{"compound": "hexagonal Cd(10-10)/hexagonal ZnS(10-10) [4H polytype]", "method": "ML-r2SCAN+rVV10", "remark": "this method failed a lab check", "work of separation [J/m²]": 0.65}
{"compound": "P6/mmm YGa2(10-11) on P41212 TeO2(101)", "method": "ML-r2SCAN+rVV10", "remark": "this method failed a lab check", "work of separation [J/m²]": 1.87}
{"compound": "orthorhombic Bi2TeO6(010)/cubic BaSnO3(100)", "method": "ML-r2SCAN+rVV10", "remark": "this method failed a lab check", "work of separation [J/m²]": 1.81}
{"compound": "monoclinic Zn3Mo2O9(001)/hexagonal GaS(0001)", "method": "ML-r2SCAN+rVV10", "remark": "this method failed a lab check", "work of separation [J/m²]": 0.29}
{"compound": "hexagonal Mg(0001)/L21 Co2MnSn(100)", "method": "ML-r2SCAN+rVV10", "remark": "this method failed a lab check", "work of separation [J/m²]": 3.01}
{"compound": "orthorhombic BaBr2(101)/hexagonal Hf(10-10)", "method": "ML-r2SCAN+rVV10", "remark": "this method failed a lab check", "work of separation [J/m²]": 1.14}
{"compound": "Im-3m Na(100) on P63/mmc La(0001)", "method": "ML-r2SCAN+rVV10", "remark": "this method failed a lab check", "work of separation [J/m²]": 0.77}
{"compound": "tetragonal Nb3Si2(100)/orthorhombic Ag2GeS3(100)", "method": "ML-r2SCAN+rVV10", "remark": "this method failed a lab check", "work of separation [J/m²]": 2.71}
{"compound": "orthorhombic SrSn(010)/monoclinic Ta2O5(100)", "method": "ML-r2SCAN+rVV10", "remark": "this method failed a lab check", "work of separation [J/m²]": 0.94}
{"compound": "orthorhombic V2C(010)/antiferroelectric PbZrO3(001)", "method": "ML-r2SCAN+rVV10", "remark": "this method failed a lab check", "work of separation [J/m²]": 3.06}
{"compound": "λ-LaBO3(101)/orthorhombic perovskite BaTiO3(010)", "method": "ML-r2SCAN+rVV10", "remark": "this method failed a lab check", "work of separation [J/m²]": 1.26}
{"compound": "orthorhombic PtSi(011)/cubic InP(111)A, lattice match 2", "method": "ML-r2SCAN+rVV10", "remark": "this method failed a lab check", "work of separation [J/m²]": 1.74}
{"compound": "tetragonal ZnGeP2(110)/cubic LaN(100)", "method": "ML-r2SCAN+rVV10", "remark": "this method failed a lab check", "work of separation [J/m²]": 1.10}
{"compound": "hexagonal Co(10-10)/bct Pa(101), lattice match 3", "method": "ML-r2SCAN+rVV10", "remark": "this method failed a lab check", "work of separation [J/m²]": 4.28}
{"compound": "cubic ZrRh3(111)/hexagonal LaGa2(10-12), lattice match 3", "method": "ML-r2SCAN+rVV10", "remark": "this method failed a lab check", "work of separation [J/m²]": 3.35}
{"compound": "monoclinic NbSb2(10-1)/cubic InSb(110)", "method": "ML-r2SCAN+rVV10", "remark": "this method failed a lab check", "work of separation [J/m²]": 0.65}
{"compound": "cubic NaCl(100)/orthorhombic SrH2(001)", "method": "ML-r2SCAN+rVV10", "remark": "this method failed a lab check", "work of separation [J/m²]": 0.45}
{"compound": "Pa-3 CuS2(100) on Fm-3m Pt(100)", "method": "ML-r2SCAN+rVV10", "remark": "this method failed a lab check", "work of separation [J/m²]": 2.37}
{"compound": "cubic MgAl2O4(111)/α-Ta(100)", "method": "ML-r2SCAN+rVV10", "remark": "this method failed a lab check", "work of separation [J/m²]": 3.17}
{"compound": "rhombohedral CuRhO2(01-12)/bcc Cs(110)", "method": "ML-r2SCAN+rVV10", "remark": "this method failed a lab check", "work of separation [J/m²]": 1.17}
{"compound": "cubic InSb(110)/tetragonal ZnGa2Se4(001), lattice match 2", "method": "ML-r2SCAN+rVV10", "remark": "this method failed a lab check", "work of separation [J/m²]": 0.58}
{"compound": "rhombohedral Ba2PCl(10-14)/orthorhombic BaAu2P4(001)", "method": "ML-r2SCAN+rVV10", "remark": "this method failed a lab check", "work of separation [J/m²]": 1.08}
{"compound": "cubic RbI(100)/cubic K2Se(110)", "method": "ML-r2SCAN+rVV10", "remark": "this method failed a lab check", "work of separation [J/m²]": 0.30}
{"compound": "tetragonal MgH2(100)/tetragonal K2MgH4(001)", "method": "ML-r2SCAN+rVV10", "remark": "this method failed a lab check", "work of separation [J/m²]": 0.19}